Estimated by a model fitted to DFT

cubic boron monoarsenide (space group F-43m, No. 216), P incorporated on the As sublattice next to a H interstitial; surrogate hybrid DFT (HSE06); complex binding energy ((P_As-H_i)^× formed from P_As^× + H_i^×, isolated defects minus complex): 0.59 eV